Estimates, from a fitted model

# ML-estimated band gap [eV]
YPbF5 5.91
Ca2InAgTe2O8 3.62
Rb0.9Cs0.1SbSe2 1.58
BaY2Se4 (Pnma) 2.31
PbBi0.03Cd1.97Te4 0.66
Cs1.5K0.5PbO2 2.51
OsAs0.9Ge0.1S 1.22
Sr0.5Ta0.9Ru0.1O3 2.47